# Surrogate-model predictions for materials that may not exist (not simulated directly)

compound  symmetry  system  method  remark  result
Dy2ZnS4  Pnma  sulfur-on-zinc antisite defect, in the growth that favours it most  ML-r2SCAN with HSE06 band edges  further charges may be stable  formation energy with the Fermi level at midgap 1.09 eV
HfPtP  Pnma  -  ML-DFT-r2SCAN  -  formation energy per atom -1.11 eV atom⁻¹
Y3Zn2TeSe  Fmm2  neutral yttrium vacancy, Y-rich  ML-DFT-r2SCAN  -  formation energy 2.21 eV
amorphous Nb0.8Y0.2O2.3/GaN interface  -  -  ML-r2SCAN with hybrid band edges  a learned potential made the glass; this method failed a lab check  conduction band lineup (Nb0.8Y0.2O2.3 measured from GaN) 0.94 eV
Nb2PdS4  Pmmn  -  ML-r2SCAN+rVV10  -  elastic shear modulus 38.6 GPa
(P,Pb)O_x-inserted amorphous SiO2/HfO2 (inserted cations: 75% P, 25% Pb)  -  -  ML-DFT-r2SCAN  a learned potential made the glass; this method failed a lab check; the HfO2 is largely crystalline  threshold voltage shift -0.700 V
SbTi/amorphous HfO2  -  -  ML-DFT-r2SCAN  a learned potential made the glass  unrelaxed W_ad 1.41 J/m²
Li2SnTeS2  Cmc21  -  ML-r2SCAN+rVV10  -  mean κ_lat at 300 K with no phonon–isotope scattering (r2SCAN phonon BTE) 4.2 W/(m·K)
NaCuIn2Te4  I-42m  -  ML-r2SCAN+rVV10  -  mean κ_lat at 300 K with no phonon–isotope scattering (r2SCAN phonon BTE) 1.94 W/(m·K)
Ni15Ir  Pm-3m  -  ML-DFT-PBEsol  -  electrical resistivity at 300 K 4.61 uOhm cm
BaYNi2B2N2  P4mm  -  ML-DFT-r2SCAN  -  elastic shear modulus 66 GPa
BaMgF4  Cmc21  -  ML-r2SCAN, quasi-harmonic to first order  -  mean linear thermal expansion coefficient at 300 K from r2SCAN 18.4 ppm/K